compound & symmetry & case & functional & remark & result \\
\hline
Ba4Ca2Si6O12(SnN2)3N2 & No. 2 & - & ML-PBE0 & - & formation energy -2.05 eV/atom \\
Fm-3m RbF (100) on Pmn21 Te2SO7 (010) & - & - & ML-r2SCAN+rVV10 & this method failed a lab check & ideal work of separation 0.12 J m⁻² \\
CaLaRh2As2 & No. 44 & Ca vacancy (V_Ca) diffusion, path: the easiest & ML-r2SCAN on a learned potential's paths & - & migration energy ΔEm 1.53 eV \\
La4PdGa3 & No. 25 & (010) face & ML-RPBE & - & energy of hydrogen adsorption with the revised Perdew–Burke–Ernzerhof (RPBE) functional -0.51 eV \\
CaZr3CdGe2O12 & No. 15 & - & ML-r²SCAN & - & r2SCAN electronic dielectric constant 4.00 \\
Li9Al7As15P & No. 62 & - & ML-r²SCAN & - & mh* 0.65 m0 \\
PtCoO2/ZnO (10-10) interface & - & - & ML-r²SCAN & - & interfacial energy 0.03 J m⁻² \\
CaSc6Cd3O14 & No. 40 & Sc antisite on the Cd site (Sc_Cd) & ML-HSE & further charges may be stable & (+1/0) CTL above the VBM 3.35 eV \\
InGaAs2 with an a-SiO2 overlayer & - & - & ML-r2SCAN with hybrid band edges & a learned potential made the glass; this method failed a lab check & conduction band offset (CBO, SiO2 relative to InGaAs2) 4.61 eV \\
GaN with an a-Ta0.7In0.3O2.2 overlayer & - & - & ML-r2SCAN with hybrid band edges & a learned potential made the glass; this method failed a lab check & conduction band offset (CBO, Ta0.7In0.3O2.2 relative to GaN) 0.92 eV \\
NiGaSb & P-3m1 & - & ML-r2SCAN+D4 & - & modulus of rigidity (G) 30.3 GPa \\
BaAlGaO4 & No. 8 & - & ML-r²SCAN & without LO-TO splitting & top zone-centre optical mode 869 cm⁻¹ \\